Approximate values from a learned model for real and hypothetical materials (not calculations).

When a monoclinic Cu2Fe2Si4O13(001) slab (P21/m) is calculated with ML-r2SCAN+U, the predicted surface electronic gap is 1.2 eV.